{"compound": "SrHPO3·H2O", "space_group": "P2_1/c, no. 14", "method": "ML-r²SCAN + spin-orbit coupling", "spin-orbit-induced spin splitting in the valence band [meV]": 0.00}